Surrogate-model predictions

ML-r2SCAN+rVV10 predicts that Ga(010) on Ta3N5(110) (pseudobrookite structure) (remark: this method failed its lab check) has a reversible work per unit area to separate the interface into two free surfaces of 1.2 J m⁻².

ML-r2SCAN+rVV10 gives hexagonal La(0001)/cubic KHgF₃(110) (remark: this method failed a lab check: work of separation) a work per unit area to separate the interface into two free surfaces of 4.7 J m⁻².

ML-r2SCAN+rVV10 gives cubic LaN(100)/orthorhombic CdP₂(100) a work per unit area to separate the interface into two free surfaces of 1 J m⁻².

ML-r2SCAN+rVV10 predicts that hexagonal MoP(101̄1)/tetragonal La₂BiO₂(101) has a work per unit area to separate the interface into two free surfaces of 1.7 J m⁻².

ML-r2SCAN+rVV10 gives tetragonal ZnGeAs₂(110)/cubic K₂O(110) a work per unit area to separate the interface into two free surfaces of 1.3 J m⁻².

ML-r2SCAN+rVV10 gives cubic Rh(110)/orthorhombic SrBi₂Ta₂O₉(100) (remark: this method failed a lab check: work of separation) a work per unit area to separate the interface into two free surfaces of 1.9 J m⁻².

ML-r2SCAN+rVV10 predicts that cubic Ir₂P(110)/cubic Pd₃Sn(100) has a work per unit area to separate the interface into two free surfaces of 3.6 J m⁻².

ML-r2SCAN+rVV10 predicts that cubic HfIr₃(100)/TaN(112̄0) (P6̄2m) has a work per unit area to separate the interface into two free surfaces of 3.8 J m⁻².

ML-r2SCAN+rVV10 gives cubic Ni(111)/cubic NbIr₃(111) a work per unit area to separate the interface into two free surfaces of 4.8 J m⁻².

ML-r2SCAN+rVV10 predicts that orthorhombic Sr₃SiO(001)/cubic Tl₂PtCl₆(110) has a work per unit area to separate the interface into two free surfaces of 1.8 J m⁻².

ML-r2SCAN+rVV10 gives cubic LaPd₃(111)/cubic VN(100) a work per unit area to separate the interface into two free surfaces of 1.8 J m⁻².

ML-r2SCAN+rVV10 gives Pm-3m PdCu3(110) on P42/mnm ZnF2(101) (remark: this method failed a lab check: work of separation) a work per unit area to separate the interface into two free surfaces of 0.9 J m⁻².

ML-r2SCAN+rVV10 gives P4/mmm TaRu(111) on P4/mmm NbIr(100) a work per unit area to separate the interface into two free surfaces of 6.1 J m⁻².

ML-r2SCAN+rVV10 gives Fm-3m Cu(111) on Fdd2 PtF4(100) (remark: this method failed a lab check: work of separation) a work per unit area to separate the interface into two free surfaces of 1.6 J m⁻².

ML-r2SCAN+rVV10 gives hexagonal AuSn(101̄1)/rhombohedral BaSiF₆(112̄0) (remark: this method failed a lab check: work of separation) a work per unit area to separate the interface into two free surfaces of 0.3 J m⁻².

ML-r2SCAN+rVV10 predicts that tetragonal MoO₂(001)/rhombohedral BaSiF₆(101̄0) (remark: this method failed a lab check: work of separation) has a work per unit area to separate the interface into two free surfaces of 0.6 J m⁻².

ML-r2SCAN+rVV10 predicts that Sc(0001) on Sr-terminated SrHfO₃(101) (remark: this method failed a lab check: a work of adhesion's change between two substrates) has a reversible work per unit area to separate the interface into two free surfaces of 1.5 J m⁻².

ML-r2SCAN+rVV10 predicts that P42/mnm CoF2(100) on R-3m CuRhO2(10-14) has a work per unit area to separate the interface into two free surfaces of 1.5 J m⁻².

ML-r2SCAN+rVV10 gives cubic TmMg(100)/hexagonal Ti₂AlN(0001) a work per unit area to separate the interface into two free surfaces of 3.1 J m⁻².

ML-r2SCAN+rVV10 gives hexagonal NbB₂(101̄1)/hexagonal WC(101̄0) a work per unit area to separate the interface into two free surfaces of 3.6 J m⁻².

ML-r2SCAN+rVV10 predicts that orthorhombic PdGe(011)/orthorhombic Ni₂Ge(100) has a work per unit area to separate the interface into two free surfaces of 2.2 J m⁻².

ML-r2SCAN+rVV10 gives rhombohedral Bi(011̄2)/tetragonal Hf₂Si(001) a work per unit area to separate the interface into two free surfaces of 2.7 J m⁻².

ML-r2SCAN+rVV10 gives Pm-3m ScPt3(111) on R-3m B13C2(0001) a work per unit area to separate the interface into two free surfaces of 4.8 J m⁻².

ML-r2SCAN+rVV10 predicts that monoclinic HfSe₃(001)/rhombohedral Sr₃P₂O₈(0001) has a work per unit area to separate the interface into two free surfaces of 0.3 J m⁻².

ML-r2SCAN+rVV10 gives tetragonal TiAl(110)/monoclinic CuAl(101̄) a work per unit area to separate the interface into two free surfaces of 3 J m⁻².

ML-r2SCAN+rVV10 gives tetragonal Pr₂O₂Te(101)/orthorhombic GeSe(100) a work per unit area to separate the interface into two free surfaces of 0.5 J m⁻².

ML-r2SCAN+rVV10 predicts that P63/mmc Tb(0001) on P41212 SiO2(101) (remark: this method failed a lab check: work of separation) has a work per unit area to separate the interface into two free surfaces of 3.2 J m⁻².

ML-r2SCAN+rVV10 predicts that hexagonal HfB₂(0001)/orthorhombic RuB₂(110) has a work per unit area to separate the interface into two free surfaces of 5.9 J m⁻².

ML-r2SCAN+rVV10 predicts that RuAl(110) on LaGaO₃(010) (remark: this method failed a lab check: a work of adhesion's change between two substrates) has a reversible work per unit area to separate the interface into two free surfaces of 2.4 J m⁻².

ML-r2SCAN+rVV10 predicts that tetragonal Hf₃Si₂(110)/monoclinic HgCdO₂(100) (remark: this method failed a lab check: work of separation) has a work per unit area to separate the interface into two free surfaces of 4.5 J m⁻².

ML-r2SCAN+rVV10 gives La(111) on MgWO₄(1̄11) (remark: this method failed a lab check: a work of adhesion's change between two substrates) a reversible work per unit area to separate the interface into two free surfaces of 1.7 J m⁻².

ML-r2SCAN+rVV10 predicts that cubic PtIn₂(111)/cubic LuS(100) has a work per unit area to separate the interface into two free surfaces of 1.3 J m⁻².